Estimates for ideal, clean interfaces

Within surrogate r2SCAN+rVV10, cubic In2O3 (110) on top of orthorhombic ScAlO3 (100) is found to have an ideal work of separation of 1.91 J/m2. Rh(001) on V-ended VB2(0001) (aluminium diboride structure) was studied in surrogate r2SCAN+rVV10 (remark: this method has passed no lab check, and failed one on pairs that react), where its ideal work of separation equals 6.68 J/m2.